Output of a DFT surrogate for possibly hypothetical materials

1. holmium zinc sulfide Ho2ZnS4 (Fd-3m): ML-r2SCAN and r2SCAN+rVV10 static k value 14.0
2. CsSO3F (P21/c): ML-r²SCAN static k value 5.01
3. Sb3AsSe10 (Fdd2): ML-r2SCAN and PBEsol+U static k value 19.9
4. MgSi2O5 (Cmme): ML-r²SCAN static k value 4.43
5. olivine-type Ca2GeO4: ML-HSE static k value 7.8
6. H18C11SN2O3 (P31c): ML-r²SCAN static k value 3.62
7. LuVAsO6 (P1): ML-r2SCAN+U and HSE06 static k value 15.2
8. Sc2O(TeO3)2 (C2/c): ML-r2SCAN and HSE06 static k value 14.0
9. ScZnF5 (C2/c): ML-PBE0 static k value 8.3
10. CaLaMgPaO6 (P21): ML-r2SCANh static k value 20.1
11. nickel iodide NiI2 (R-3m): ML-r2SCAN+U+rVV10 and HSE06 static k value 7.2
12. Ti8Si4Ni3O27 (Pnma): ML-r2SCANh static k value 16.6
13. Cs2KPb3Po(CO3)2F3 (P3m1): ML-r2SCANh static k value 15.0
14. K4CuP2S8 (P2/c): ML-r2SCAN and r2SCAN+rVV10 static k value 7.1
15. Cs2HfCl6 (P6322): ML-r2SCAN and r2SCAN+rVV10 static k value 5.77
16. Rb4NaSnWO3F9 (R3m): ML-r²SCAN static k value 6.9
17. iron nickel phosphide Fe15NiP64 (C2): ML-r²SCAN static k value 25.7
18. scandium gallium telluride ScGaTe3 (R3m): ML-r2SCAN+rVV10 static k value 14.8
19. CdCl2·H2O (C2/m): ML-r2SCAN and r2SCAN+rVV10 static k value 6.42
20. K5GaSn2 (P21/m): ML-r²SCAN static k value 14.6
21. Rb6Ni2Se3O3 (C2/c): ML-r2SCAN+U, with HSE06's ε∞ static k value 7.6
22. mercury tantalum oxide Hg2Ta2O7 (Cmc21): ML-r²SCAN static k value 93
23. Cs6Sn2P6O15F10 (P-1): ML-r²SCAN static k value 7.2
24. LiAlZnCdS4 (Ama2): ML-r2SCAN and r2SCAN+rVV10 static k value 7.6